Compound; Space group; Case; Functional; IP [eV]
OS; P3̄m1; (0001) facet; ML-r²SCAN+rVV10; 6.25
NaLiCr2O7; Cmcm; (150) surface; ML-DFT (r2SCAN); 7.87